# Output of a DFT surrogate for real and hypothetical materials (not calculations)

YLuO3/Sr0.5Pb0.5Zr0.5Ge0.5O3 on SrZrO3(001) by an ML model of a dielectric-dependent hybrid + SOC (remark: this method failed a lab check) → band offset VBM(YLuO3) − VBM(Sr0.5Pb0.5Zr0.5Ge0.5O3) -0.08 eV
MgLa/AlGaN2 (0001) by ML-r2SCAN with HSE06 band edges (remark: this method failed a lab check) → ΦBn 0.84 eV